orthorhombic InNaCs2Sb2 in Cmce; ML-r²SCAN; bandgap (r2SCAN, SOC not included) 1.1 eV
GdCd3Fe2BrCl9 in C2/m; ML-r²SCAN; bandgap (r2SCAN, SOC not included) 0.8 eV
monoclinic AgLaSb2O5 in C2/c; ML-r²SCAN; bandgap (r2SCAN, SOC not included) 2.3 eV
monoclinic NpRb2Cs3O6 in C2/m; ML-r²SCAN; bandgap (r2SCAN, SOC not included) 1.5 eV
cubic YBi2Rb3S6 in P2_13; ML-r²SCAN; bandgap (r2SCAN, SOC not included) 2.5 eV
triclinic Pd2SnTl4TiS16 in P-1; ML-r²SCAN; bandgap (r2SCAN, SOC not included) 1.1 eV
monoclinic SrGeSe2 in C2/c; ML-r²SCAN; bandgap (r2SCAN, SOC not included) 1.6 eV
rhombohedral Ta6Er2Rb6Ge3H18O36 in R-3; ML-r²SCAN (remark: 4f levels left out); bandgap (r2SCAN, SOC not included) 4.8 eV
Zn4SiN4 in P-1; ML-r²SCAN; bandgap (r2SCAN, SOC not included) 1.1 eV
monoclinic Sr4AgSb2TeAuSe4 in P2_1/c; ML-r²SCAN; bandgap (r2SCAN, SOC not included) 0.5 eV
monoclinic Ca3Si2As4 in P2_1/c; ML-r²SCAN; bandgap (r2SCAN, SOC not included) 1.2 eV
Tl2RuF6 in C2/m; ML-r²SCAN; bandgap (r2SCAN, SOC not included) 0.8 eV